Provenance: each value below was estimated by a machine-learned model emulating the named method, and none was calculated or measured. Some random noise has been added.

Applied to a sulfur vacancy adjacent to carbon incorporated on the sulfur sublattice in 2H-MoS₂ (P6₃/mmc), ML-DFT-HSE06 gives the pair binding energy for neutral defects (positive if bound) as about 1.00 eV.
For the zirconium-bromine pair (Zr_i–Br_O) in alpha-Al2O3 (R-3c), the pairing energy for neutral pair from neutral constituents (energy released on pairing) at the ML-DFT-HSE06 level of theory is -0.8 eV.
The ML-DFT-HSE06 functional places the interstitial detachment energy (cost of moving the added interstitial far from the cluster, all species neutral) for Ge containing the O_i defect attached to a cluster of four Si substituted next to a vacancy at 3.25 eV.
For a vacant site bordered by one C and three Si in substitutional positions in diamond-cubic Ge (Fd-3m) (remark: all defects neutral), we find the ML-DFT-HSE06 overall binding energy to be -0.21 eV.
With the ML-DFT-r2SCAN functional, the relaxed work of separation (impurity left on the energetically preferred surface) for Ta(110) on Al2O3(11-20) (corundum structure) with N at a coverage of 2/3 ML between them (remark: not checked against measurements) works out to 1.9 J/m2.
Here the segregation energy (dopant energy at the best interface site minus that inside the semiconductor) for Ag (fcc) on SiGe(100) with one C atom in an interstitial position at the interface (remark: an idealized interface) is given by ML-DFT-r2SCAN as -0.8 eV.
With ML-DFT-r2SCAN, the segregation energy (minimum dopant energy over interface sites minus its energy within the semiconductor) for Cr3Si on SiGe(110) with an extra vanadium atom between lattice sites at the interface (remark: an idealized interface) is -3.34 eV.
We report the ML-DFT-r2SCAN minimum segregation energy (interface minus semiconductor interior, at the most favourable site) for the As-on-Si substitution sitting between the Sb film and the SiGe(100) surface (remark: an idealized interface) as -0.6 eV.
Turning to a vacancy with three Sb on neighbouring lattice sites in diamond cubic silicon after capturing interstitial Sc, the ML-DFT-HSE06 interstitial trapping energy (energy before capture minus energy after, neutral charge states throughout) amounts to 2.0 eV.
Here the segregation energy per atom (most stable interface position minus a position inside the semiconductor) for the Cr interstitial at the interface that SiGe(100) forms with Gd (remark: an idealized interface) is given by ML-DFT-r2SCAN as about -3.82 eV.
The stepwise interstitial binding energy obtained with ML-DFT-HSE06 for the complex formed when an interstitial Mn atom joins the MgV complex in silicon (remark: all defects neutral) is 1.92 eV.
Turning to Ru on Si's site next to interstitial Hf in zinc-blende SiGe (F-43m, an ordered alloy), the ML-DFT-HSE06 binding energy (positive if they attract) (between neutral defects) amounts to 1.8 eV.
Within ML-DFT-r2SCAN, the dopant segregation energy (positive if the dopant prefers the semiconductor interior to every interface site) for an extra Mn atom between lattice sites where Fe3Si meets Si(111) (remark: an idealized interface) comes to -1.9 eV.
Q: What is the ML-DFT-r2SCAN relaxed work of separation (cost per unit area of detaching the film, with the impurity on the more favourable face) for Fe(110) in contact with ZrO2(001) (baddeleyite structure) across an interface containing Si at a dose of 1.1e15 cm^-2 (remark: not checked against measurements)? A: about 0.89 J/m2.
The ML-DFT-HSE06 result for the trapping energy (energy released when the neutral cluster binds one more neutral interstitial) of the defect in silicon-I made by adding an extra Co atom between lattice sites to a cluster of two Te substituted next to a vacancy is about 2.6 eV.
The value we adopt for the ML-DFT-r2SCAN relaxed separation work of Pb(111) bonded to NaCl(110) (rock salt structure) with a sheet density of 6.4e14 C atoms per cm² in between (remark: not checked against measurements) is about 0.01 J/m2.
